Estimates, from a fitted model

Columns: ML-estimated enthalpy of formation [eV per atom]; ML-estimated Debye temperature θ_D [K]; ML-estimated mean atomic volume [Å³/atom]; ML-estimated bulk modulus [GPa]
HfAu1.68Al0.32, -0.61 200 17.98 170
TeMo3O7I6, -1.15 170 25.0 21
MnTi, -0.27 430 14.03 130
SnCu8O6, -0.79 250 12.74 100
BaAgO2, -1.61 290 16.95 80
HfRu2, -0.40 310 16.01 240
AlNb4, -0.16 300 17.62 180
GeZn2, -0.04 320 17.98 71
K2MnW6, 0.26 250 19.94 110
TaRuO3, -2.10 440 11.07 240
Tb3SbO3 (C2/m), -3.09 290 18.95 100
TlSbS, -0.28 140 28.2 21
TiAu3, -0.33 220 16.50 170
TcF3 (technetium(III) fluoride), -2.12 260 13.85 18
Na6Ru3I2Cl20, -1.19 160 26.3 15
AlGa, -0.04 320 17.89 67
LiLaCl4, -2.58 250 24.4 36
La6O, -0.88 180 32.0 40
C2RuO3, -0.95 270 14.32 20
CeC (cerium monocarbide), -0.47 290 18.91 90
Ce2B3, -0.62 430 14.58 110
K2B4S7, -0.82 260 21.8 18
Ag3Si11, 0.08 400 18.50 90
VAu3, -0.02 190 16.22 150